Properties predicted by machine learning (not calculations):

formula & space group & case & method & remark & result \\
\hline
Sn3Fe6S2 & R-3m, No. 166 & - & ML-r2SCAN & - & shear modulus 38.1 GPa \\
Mn12Mg2Te2Se9O3 & Pmn21, No. 31 & - & ML-HSEsol & without LO-TO splitting & top optical phonon 509 cm⁻¹ \\
Zn3Mn3P2S8F6 & R3, No. 146 & - & ML-HSE06 & - & electronic permittivity 3.68 \\
melt-quenched amorphous Se63Sb30Ga7 & - & - & an ML model of a learned potential & - & density 5.12 g/cm³ \\
Zn2AsSe2N & Cmc21, No. 36 & zinc vacancy defect (VZn) & ML-HSE06 & further charges may be stable & transition level above valence band (0/-1) 0.66 eV \\
WHf6C8 & Fm-3m, No. 225 & (331) face & ML-r2SCAN & - & adsorption energy of H by r2SCAN -1.12 eV \\
Co2Hg3Cu2S2Cl6 & P-1, No. 2 & (10-1) face & ML-r2SCAN & - & surface energy 0.14 J/m² \\
Al16Sc15PrO48 & R3, No. 146 & - & ML-r2SCANh & - & energy of formation -3.59 eV per atom \\
fcc indium & - & Pt in dilute solid solution & ML-r2SCAN & - & heat of solution from its element -0.54 eV \\
hexagonal ZrNi3(10-11) contact on trigonal SrMg2As2(0001) & - & - & ML-r2SCAN+rVV10 with HSE06 band edges & this method failed a lab check & electron barrier 0.61 eV \\
antimony oxysulfide (Sb2OS2) & Cmc21, No. 36 & - & ML-r2SCAN+rVV10 & - & hole mass 0.51 m_e \\
melilite-type MgBa2Ge2O7 & - & substitutional lanthanum impurity at the magnesium site (LaMg), Δμ at the growth limit of lowest defect ΔHf & ML-r2SCAN with HSE06 band edges & further charges may be stable & formation energy with Fermi level in mid gap 0.49 eV \\
SrNaKCl4 & Imma, No. 74 & - & ML-r2SCAN+rVV10 & - & mean electron mass 0.47 electron masses \\
bilayer Sn(OH)2 & - & - & ML-r2SCAN+rVV10 & this method failed a lab check & work of separation 0.504 J/m² \\
CaVF5 & C2/c & - & ML-r2SCAN+U & - & mean electron mass 21.7 electron masses \\
melt-quenched amorphous Ta2O5-GeO2-Nb2O5-TiO2 (25.8 mol% GeO2, 12.9 mol% TiO2 and 7.3 mol% Nb2O5, balance Ta2O5) & - & - & ML-r2SCAN & a learned potential made the glass & static dielectric constant 17.1 \\
Ti8Mn13Al3 & C2/m & - & ML-r2SCAN & - & bulk modulus 85 GPa \\
hexagonal GaS(0001)/tetragonal AlInP2(100) [zincblende (110)], fit 2 & - & - & ML-r2SCAN+rVV10 with HSE06 band edges & - & valence offset (film less substrate) -0.37 eV \\
C30H26MnSi4O4S2 & P-1, No. 2 & - & ML-HSE06 & - & estimated band gap 3.32 eV \\
scandium oxide (Sc2O3) & Ia-3, No. 206 & substitutional zirconium impurity at the scandium site (ZrSc) & ML-HSE06 & further charges may be stable & transition level above valence band (0/-1) 5.31 eV \\
ZrGd2N3 & P-3m1, No. 164 & (01-12) face & ML-r2SCAN & - & work function 1.84 eV \\
junction between KNbO3 and PbSn0.75Hf0.25O3, pseudomorphic on BaTiO3(001) & - & - & an ML model of a dielectric-dependent hybrid+SOC & this method failed a lab check & electron barrier from the first layer into the second 0.94 eV \\
Ti3MgN4 & Cmmm, No. 65 & (021) face & an ML model of the study of adsorption in HSE06 (starting from r2SCAN's structures) & - & adsorption energy of Cl by HSE06 -1.33 eV \\
CoAl(110) deposited on Mo2N(101) (anti-anatase type) & - & - & ML-r2SCAN+rVV10 & this method failed a lab check & work of separation 3.49 J/m² \\